Estimated by a model fitted to DFT

When cubic MgAu(111) on top of trigonal Mg3Sb2(10-11) is calculated with ML-predicted r2SCAN+rVV10 (remark: this method failed a lab check: work of separation), the separation work is 1.23 J/m^2.

When In(101)/MgSiN2(100) is calculated with ML-predicted r2SCAN+rVV10 (remark: this method failed its lab check), the ideal work of separation (W_sep) is 1.28 J/m^2.

When orthorhombic IrSi(101) on top of CsCl-type YbPd(111) is calculated with ML-predicted r2SCAN+rVV10, the separation work is 3.19 J/m^2.

We ran ML-predicted r2SCAN+rVV10 on orthorhombic Nb3B4(001) on top of tetragonal MoSi2(001) and found that its separation work is 4.81 J/m^2.